SrNi<sub>4</sub>As<sub>2</sub> (Cmmm, no. 65), neutral v<sub>Ni</sub> center, Ni-rich conditions by ML-DFT-r2SCAN -> ΔE<sub>f</sub> 0.48 eV
Gd<sub>3</sub>Bi<sub>3</sub>MoO<sub>12</sub> (P-1, no. 2) by ML-r2SCAN+rVV10 -> predicted energy gap 2.07 eV
CdSI (C2/m), (100) surface by ML-r2SCAN+rVV10 -> ionization potential (IP) 5.96 eV
Sr<sub>2</sub>Ti<sub>7</sub>O<sub>16</sub> (R-3, no. 148), Rh<sub>Ti</sub> center by ML-r2SCAN with HSE06 band edges (remark: further charges may be stable) -> (0/+) donor level above the valence band 1.42 eV